Neural-network predictions for real and hypothetical materials:

ML-r2SCAN+U run on CaFeAlO4 (space group Imma), at 300 K finished: isotopically pure lattice thermal conductivity = 7.2 W/(m·K)
ML-DFT-r2SCAN run on Gd₂MgO₄ (space group Cmce), at 300 K finished: isotopically pure lattice thermal conductivity = 3.7 W/(m·K)
ML-r2SCAN+U run on GaSiMoO₆ (space group P4₂nm), at 300 K finished: isotopically pure lattice thermal conductivity = 16.7 W/(m·K)
ML-DFT-r2SCAN run on ordered CuIn₀.₅Al₀.₅O₂ (space group P-3m1) finished: direction-averaged phonon thermal conductivity of the isotopically pure crystal at 300 K from the Boltzmann transport equation with r2SCAN = 16.2 W/(m·K)
ML-DFT-r2SCAN run on YSiAsO₆ (space group P-31c) finished: direction-averaged phonon thermal conductivity of the isotopically pure crystal at 300 K from the Boltzmann transport equation with r2SCAN = 16.5 W/(m·K)
ML-r2SCAN+rVV10 run on NaInSe₂ (space group R-3m), temperature: 300 finished: direction-averaged phonon thermal conductivity of the isotopically pure crystal at 300 K from the Boltzmann transport equation with r2SCAN = 2.26 W/(m·K)
ML-DFT-r2SCAN run on Ag₂PC₃O₉ (space group C2/c), temperature: 300 finished: direction-averaged phonon thermal conductivity of the isotopically pure crystal at 300 K from the Boltzmann transport equation with r2SCAN = 1.01 W/(m·K)
ML-DFT-r2SCAN run on Nb₄Pt₅Ge₅ (space group I-4), temperature: 300 finished: direction-averaged phonon thermal conductivity of the isotopically pure crystal at 300 K from the Boltzmann transport equation with r2SCAN = 15.0 W/(m·K)
ML-r2SCAN+rVV10 run on Li2Se (space group Fm-3m), at 300 K finished: isotopically pure lattice thermal conductivity = 13.4 W/(m·K)
ML-r2SCAN+rVV10 run on GaSiS₃ (space group P-31m), at 300 K finished: isotopically pure lattice thermal conductivity = 3.5 W/(m·K)
ML-DFT-r2SCAN run on Ba₂Al₂Ga₈O₁₇ (space group P2/c) finished: direction-averaged phonon thermal conductivity of the isotopically pure crystal at 300 K from the Boltzmann transport equation with r2SCAN = 2.90 W/(m·K)
ML-DFT-r2SCAN run on Ca₁₁TiSnN₁₀ (space group P1) finished: direction-averaged phonon thermal conductivity of the isotopically pure crystal at 300 K from the Boltzmann transport equation with r2SCAN = 3.05 W/(m·K)
ML-r2SCAN+rVV10 run on Gd₂CI₂ (space group P-3m1), at 300 K finished: isotopically pure lattice thermal conductivity = 4.3 W/(m·K)
ML-r2SCAN+U+rVV10 run on Mn(SO₄)₂ (manganese(IV) sulfate) (space group C2/m), at 300 K finished: isotopically pure lattice thermal conductivity = 3.9 W/(m·K)
ML-r2SCAN+rVV10 run on RbHf₂GeAsS₂ (space group P4₁), temperature: 300 finished: direction-averaged phonon thermal conductivity of the isotopically pure crystal at 300 K from the Boltzmann transport equation with r2SCAN = 2.65 W/(m·K)
ML-r2SCAN+rVV10 run on KScS2 (space group I4/mcm), at 300 K finished: isotopically pure lattice thermal conductivity = 2.90 W/(m·K)
ML-DFT-r2SCAN run on Ga2S3 (space group P-31m), at 300 K finished: isotopically pure lattice thermal conductivity = 3.5 W/(m·K)
ML-DFT-r2SCAN run on TlLu2AgMg8S12 (space group C2), temperature: 300 finished: direction-averaged phonon thermal conductivity of the isotopically pure crystal at 300 K from the Boltzmann transport equation with r2SCAN = 1.13 W/(m·K)
ML-DFT-r2SCAN run on CdSc2Se4 (space group Fd-3m) finished: direction-averaged phonon thermal conductivity of the isotopically pure crystal at 300 K from the Boltzmann transport equation with r2SCAN = 4.6 W/(m·K)
ML-DFT-r2SCAN run on Ag3Mg2F7 (space group I4/mmm), at 300 K finished: isotopically pure lattice thermal conductivity = 1.25 W/(m·K)
ML-DFT-r2SCAN run on Sr₃MgPt₂O₈ (space group Cmm2), at 300 K finished: isotopically pure lattice thermal conductivity = 3.6 W/(m·K)
ML-r2SCAN+U run on BaSr7GeTi7O24 (space group R3m), at 300 K finished: isotopically pure lattice thermal conductivity = 2.92 W/(m·K)
ML-r2SCAN+rVV10 run on LiCd2InS4 (space group Cm) finished: direction-averaged phonon thermal conductivity of the isotopically pure crystal at 300 K from the Boltzmann transport equation with r2SCAN = 4.6 W/(m·K)
ML-r2SCAN+rVV10 run on Sr₃SbAlO₃ (space group P6₃/mmc) finished: direction-averaged phonon thermal conductivity of the isotopically pure crystal at 300 K from the Boltzmann transport equation with r2SCAN = 3.4 W/(m·K)
ML-DFT-r2SCAN run on ordered ZnGe₀.₅Sn₀.₅P₂ (space group I-4), at 300 K finished: isotopically pure lattice thermal conductivity = 38 W/(m·K)
ML-r2SCAN+rVV10 run on ScSiTe₃ (space group P-31m) finished: direction-averaged phonon thermal conductivity of the isotopically pure crystal at 300 K from the Boltzmann transport equation with r2SCAN = 5.1 W/(m·K)
ML-DFT-r2SCAN run on KCaVO₄ (space group P2₁/c), temperature: 300 finished: direction-averaged phonon thermal conductivity of the isotopically pure crystal at 300 K from the Boltzmann transport equation with r2SCAN = 1.06 W/(m·K)
ML-r2SCAN+U run on C₄H₅LiO₆ (lithium hydrogen tartrate) (space group P6₃/m), at 300 K finished: isotopically pure lattice thermal conductivity = 1.47 W/(m·K)
ML-DFT-r2SCAN run on Ca₂Si₅N₈ (space group Cc) finished: direction-averaged phonon thermal conductivity of the isotopically pure crystal at 300 K from the Boltzmann transport equation with r2SCAN = 6.7 W/(m·K)
ML-DFT-r2SCAN run on Er₃CrCd₉Se₆S₉ (space group Cmc2₁), temperature: 300 finished: direction-averaged phonon thermal conductivity of the isotopically pure crystal at 300 K from the Boltzmann transport equation with r2SCAN = 1.63 W/(m·K)
ML-DFT-r2SCAN run on LaZn2NbN4 (space group P3121), at 300 K finished: isotopically pure lattice thermal conductivity = 2.96 W/(m·K)
ML-DFT-r2SCAN run on ordered Cs₁.₅Na₀.₅WO₄ (space group P-3m1), at 300 K finished: isotopically pure lattice thermal conductivity = 0.59 W/(m·K)